ML-DFT (r2SCAN) gives Ga3CaSr2Sb4 in P-4m2, No. 115 an interband ε2 (2 eV) of 12.7.
ML-r2SCAN+U+rVV10 gives MoO2H2 in P-3m1, No. 164 a predicted gap slope with log volume of 0.79 eV.
ML-DFT (r2SCAN) predicts that Bi2IrTa in I-4m2, No. 119 has a density of 12.7 g/cm³.
ML-DFT (r2SCAN) gives AgCu2Pd2Y in Imm2, No. 44 an interband ε2 (1.25 eV) of 34.1.
ML-DFT (r2SCAN) predicts that MoZnSr2N4 in I-42m, No. 121 has a hole polaron binding of 113 meV.
ML-DFT (r2SCAN) predicts that Ta5BN4 in Amm2, No. 38 has a Young's modulus of 545 GPa.
ML-DFT (r2SCAN) predicts that NpNaRb6O8F6 in P-1, No. 2 has a vibrational free energy (100 K) of 39.4 meV/atom.
ML-DFT (r2SCAN) predicts that TmNiAl in P-62m has a permittivity at 633 nm (ε2) of 18.2.
ML-r2SCAN+SOC predicts that C10H10AuF5N2 in Ibam, No. 72 has a r2SCAN gap with the coupling of 2.95 eV.
ML-DFT (r2SCAN) gives RuO2(100) in Pa-3, No. 205 a tensile surface stress averaged over directions of 0.43 N/m.
ML-DFT (r2SCAN) gives CaHfSe3O12 in R3c, No. 161 a hole mass (in the ab plane) of 16.0 m_e.
ML-r2SCAN+U and HSE06 gives MnIn3O7 in C2221, No. 20 a largest clamped film e31f of 0.260 C/m².